About these data: all values are estimated by a machine-learned model of the named method and are neither calculated nor measured. Some random noise has been added.

If ML-predicted r²SCAN is used for N on the Ge sublattice at an interface site in the a-Zr0.8Sc0.2O1.9/Ge(001) stack (remark: an idealized interface; a learned potential made the glass), the resulting bulk-to-interface segregation energy is about -0.8 eV.
For an iron interstitial defect next to vanadium incorporated on the silicon sublattice in zinc-blende SiGe (No. 216, ordered alloy structure), the binding energy (positive if they attract) (between neutral defects) expected from ML-predicted HSE06 is 1.6 eV.
Estimated Eb (neutral defects, positive = bound) for the Ge-Ag pair (Ge_Si–Ag_i) in disilicon dinitride oxide (Cmc21) (ML-predicted HSE06): about 0.72 eV.
System: H on Si's site next to Re on Si's site in diamond cubic Si (Fd-3m); functional: ML-predicted HSE06; binding energy (positive if they attract) (between neutral defects): 2.4 eV.
Next is the Ta_i defect added to a dopant-vacancy complex of composition TeV in Si, where ML-predicted HSE06 puts the trap binding energy (last interstitial only, all species neutral, positive if trapped) at 3.10 eV.
For the dopant segregation energy (best interface site relative to the semiconductor interior, negative if the interface is preferred) of one vanadium atom in an interstitial position at the interface that SiGe(110) forms with Sb (remark: an idealized interface), ML-predicted r²SCAN yields -0.55 eV.
